Approximate values from a learned model (not calculations).

When the Mo2N/Si(111) metal-semiconductor junction, with Se segregation is calculated with ML-r²SCAN, the interfacial energy σ is 0.77 J/m2.

When the CoAl/InP(100) metal-semiconductor junction is calculated with ML-r²SCAN, the interfacial energy σ is 1.17 J/m2.

When the ScGa2/InAlAs2(001) metal-semiconductor junction is calculated with ML-r²SCAN, the interfacial energy σ is 0.21 J/m2.

We ran ML-r²SCAN on the GdSi/CdZnTe2(001) metal-semiconductor junction and found that its interfacial energy σ is -0.24 J/m2.

We ran ML-r²SCAN on the NiP/ZnO(10-10) metal-semiconductor junction and found that its interfacial energy σ is 1.31 J/m2.

We ran ML-r²SCAN on the CaSn3/c-BN(001) metal-semiconductor junction and found that its interfacial energy σ is 3.64 J/m2.

We ran ML-r²SCAN on the CaGe2/ZnO(0001) metal-semiconductor junction and found that its interfacial energy σ is -2.45 J/m2.

When the CrSi/ZnO(0001) metal-semiconductor junction is calculated with ML-r²SCAN, the interfacial energy σ is 0.37 J/m2.

We ran ML-r²SCAN on the Pt7Cu/ZnO(10-10) metal-semiconductor junction and found that its interfacial energy σ is 1.54 J/m2.

When the HfPd3/c-BN(001) metal-semiconductor junction is calculated with ML-r²SCAN, the interfacial energy σ is 4.39 J/m2.

When the TaS2/Si(100) metal-semiconductor junction, with F segregation is calculated with ML-r²SCAN, the interfacial energy σ is -0.29 J/m2.

When the Pt3In/Si(100) metal-semiconductor junction is calculated with ML-r²SCAN, the interfacial energy σ is -1.21 J/m2.

When AuZn on SiGe(110) is calculated with ML-r²SCAN, the interfacial energy σ is 0.76 J/m2.

When the ErH2/BeTe(110) metal-semiconductor junction is calculated with ML-r²SCAN, the interfacial energy σ is -0.04 J/m2.

We ran ML-r²SCAN on TiCu2Al on InP(001) and found that its interfacial energy σ is 0.53 J/m2.

We ran ML-r²SCAN on the HfNi2Si2/CdZnTe2(001) metal-semiconductor junction and found that its interfacial energy σ is 1.10 J/m2.

We ran ML-r²SCAN on the Hf4CuSi4/α-Ga2O3(0001) metal-semiconductor junction and found that its interfacial energy σ is -3.06 J/m2.

When Hf3Si2 on 3C-SiC(001) is calculated with ML-r²SCAN, the interfacial energy σ is 2.00 J/m2.

When the Ta2AlC/Si(110) metal-semiconductor junction, with S segregation is calculated with ML-r²SCAN, the interfacial energy σ is 0.28 J/m2.

When the YCu2/GaAs(100) metal-semiconductor junction is calculated with ML-r²SCAN, the interfacial energy σ is -0.92 J/m2.

When Pd5B2 on c-BN(001) is calculated with ML-r²SCAN, the interfacial energy σ is 4.23 J/m2.

We ran ML-r²SCAN on the HfPt3/In2AsP(110) metal-semiconductor junction and found that its interfacial energy σ is 1.02 J/m2.

When the Au3Cu/diamond(110) metal-semiconductor junction is calculated with ML-r²SCAN, the interfacial energy σ is 4.66 J/m2.

When the NbNi3/GaAs(110) metal-semiconductor junction is calculated with ML-r²SCAN, the interfacial energy σ is 0.98 J/m2.

When the CuAl2/InAlAs2(110) metal-semiconductor junction is calculated with ML-r²SCAN, the interfacial energy σ is 0.87 J/m2.

We ran ML-r²SCAN on the K/AlGaAs2(110) metal-semiconductor junction and found that its interfacial energy σ is -0.19 J/m2.

When Er3Si5 on AlAs(001) is calculated with ML-r²SCAN, the interfacial energy σ is 0.15 J/m2.

When the NiZn/Ga2AsP(110) metal-semiconductor junction is calculated with ML-r²SCAN, the interfacial energy σ is 0.93 J/m2.

We ran ML-r²SCAN on the Sc/CdS(000-1) metal-semiconductor junction and found that its interfacial energy σ is -3.73 J/m2.

We ran ML-r²SCAN on the ScGa2/CdSe(10-10) metal-semiconductor junction and found that its interfacial energy σ is -0.14 J/m2.

When LaIr5 on InGaAs2(110) is calculated with ML-r²SCAN, the interfacial energy σ is -0.47 J/m2.

When the HfRu/ZnO(000-1) metal-semiconductor junction is calculated with ML-r²SCAN, the interfacial energy σ is -1.63 J/m2.